Machine-learning estimates, not calculations

C in No. 227, copper–fluorine defect pair (Cu_i–F_C)
functional: estimated DFT-HSE06
binding energy (positive if they attract) (Fermi level at mid-gap): 3.8 eV

theta-Al2O3, sulfur–nitrogen defect pair (S_O–N_O)
functional: ML-predicted DFT-HSE06
remark: shallow levels aren't counted
transition level above valence band (+1/0): 2.79 eV

Ge, rhenium hopping between interstitial positions, q=+1
functional: ML-predicted DFT-r2SCAN
migration barrier: 1.01 eV

monoclinic ZrO2 in No. 14, tungsten–calcium defect pair (W_Zr–Ca_Zr)
functional: estimated DFT-HSE06
binding energy (positive if they attract) (Ca_Zr(-2) + W_Zr(+2) → Ca_Zr–W_Zr(0)): 1.1 eV

Ga2O3 in C2/m, N migration by the interstitial mechanism, β-phase, charge -1
functional: ML-estimated DFT-HSE06
migration barrier: 1.47 eV

4H-SiC in No. 186, zinc–bismuth defect pair (Zn_C–Bi_Si)
functional: estimated DFT-HSE06
binding energy (positive if they attract) (Bi_Si(+1) + Zn_C(0) → Bi_Si–Zn_C(+1)): 0.82 eV

beta-Si3N4, phosphorus–beryllium defect pair (P_Si–Be_Si)
functional: estimated DFT-HSE06
binding energy (positive if they attract) (Be_Si(-1) + P_Si(+1) → Be_Si–P_Si(0)): 0.9 eV

wurtzite GaN in P63mc, Y on Ga's site next to interstitial N
functional: estimated DFT-HSE06
binding energy (positive if they attract) (between neutral defects): 0.32 eV

Si, interstitial vanadium next to interstitial vanadium
functional: ML-predicted DFT-HSE06
binding energy (positive if they attract) (Fermi level at the conduction band's bottom): 1.5 eV

monoclinic HfO2, rhenium–carbon defect pair (Re_Hf–C_O)
functional: ML-estimated DFT-HSE06
binding energy (positive if they attract) (C_O(+6) + Re_Hf(+2) → C_O–Re_Hf(+8)): -2.4 eV

alpha-quartz SiO2 in P3221, Ca on Si's site next to interstitial K
functional: ML-DFT-HSE06
binding energy (positive if they attract) (Fermi level at mid-gap): 2.68 eV

MgO, chlorine–carbon defect pair (Cl_i–C_Mg)
functional: ML-DFT-HSE06
binding energy (positive if they attract) (Fermi level at the conduction band's bottom): 1.74 eV

wurtzite AlN in P63mc, Ga on N's site next to Sn on Al's site
functional: ML-predicted DFT-HSE06
binding energy (positive if they attract) (Ga_N(-2) + Sn_Al(-1) → Ga_N–Sn_Al(-3)): 0.57 eV

bixbyite In2O3 in Ia-3, Ca on In's site next to Hf on In's site
functional: estimated DFT-HSE06
binding energy (positive if they attract) (between neutral defects): 2.53 eV

tetragonal SnO, carbon–fluorine defect pair (C_i–F_O)
functional: ML-DFT-HSE06
remark: shallow levels aren't counted
transition level above valence band (+3/+1): 0.18 eV